Estimated by a model fitted to DFT

Q: What does estimated HSE06 give for As on N's site next to Zn on Al's site in wurtzite AlN (space group P63mc)?
A: The Fermi-level-dependent binding energy at the valence band's top is 2.72 eV.

Task: estimate the estimated HSE06 result for a nearest-neighbor pair of a Be interstitial and a Sn atom occupying a Hf site in polar orthorhombic HfO2.
Answer: binding energy (positive if they attract) (Sn_Hf(-2) + Be_i(-2) → Sn_Hf–Be_i(-4)) 0.25 eV